formula; symmetry; method; static refractive index n(0)
Sr4AlNbO8; P21/c; ML-r²SCAN shifted to the HSE06 gap; 1.91
SrCr2PbO6 (strontium chromium lead oxide); P-1, triclinic; ML-r²SCAN+U shifted to the HSE06 gap; 2.38
Bi2HgMnS4Br2; C2/m, monoclinic; ML-r²SCAN shifted to the HSE06 gap; 2.73
Li2PbF4 (lithium lead fluoride); I41/amd, tetragonal; ML-r²SCAN shifted to the HSE06 gap; 1.64